Machine-learning estimates for materials that may not exist (not calculations)

According to ML-r2SCAN+rVV10, K3PSe6S2 in P213 has a Tr(κ<sub>L</sub>)/3 of the isotopically pure material at 300 K (BTE, r2SCAN functional) of 0.277 W m-1 K-1.